# Approximate values from a learned model for real and hypothetical materials

## rhombohedral potassium manganese chloride (R-3)
ML-r²SCAN+U+rVV10 results
compression modulus: 28.4 GPa

## monolayer ZrSe2 on PtTe2
ML-r²SCAN+rVV10 with HSE06 band edges results
remark: this method failed a lab check
ΦBn: 0.23 eV